Here we consider AlCoO3, which has an ML-estimated formation enthalpy of -2.3 eV/atom.
Summary
H2Zn
ML-estimated formation enthalpy: -0.01 eV/atom
Ge2O6Ti datasheet
ML-estimated formation enthalpy (typ.): -2.35 eV/atom
"CaGeN2","ML-estimated formation enthalpy per atom","-0.72 eV atom⁻¹"